Estimates, from a fitted model

For each compound: ML-estimated average atomic volume [Å³]; ML-estimated melting temperature [kelvin]; ML-estimated enthalpy of formation [eV/at.]; ML-estimated Debye temperature [kelvin]; ML-estimated shear modulus [gigapascals]
DyCu3H2Br9O5 | 22.1 550 -0.90 159 8.3
FeNiSn intermetallic | 15.51 1200 -0.13 306 48.1
KAuBr3 | 32.6 670 -0.92 116 6.2
Cr3Ni2 | 11.86 1500 -0.01 468 85
Yb5Br9O2 | 26.7 1100 -2.52 166 16.2
neodymium thulium zinc sulfide Nd0.04Tm1.96ZnS4 (Pnma) | 23.2 1700 -1.95 278 30.6
terbium tin sulfide TbSn2S3 (P-3m1) | 24.1 1300 -1.20 245 27.3
titanium thallium telluride TiTl8Te6 | 31.7 860 -0.37 117 12.5
Ni3Au intermetallic | 12.41 1500 0.00 317 63
Al2Co3O8 | 9.18 1900 -2.10 666 104
FeH3C5OTaBr | 14.81 810 -0.30 227 11.8
NaPrP4O12 | 12.99 1200 -2.76 440 31.6
RbBa4CuO4(CO3)2 | 15.87 1500 -2.39 288 26.3
MnH4C3N2Cl3 | 14.58 530 -0.43 243 8.3
BaV3PtFeO12 | 14.29 1400 -2.17 348 34.5
ScNiPt (Pnma) | 15.30 1700 -0.82 301 63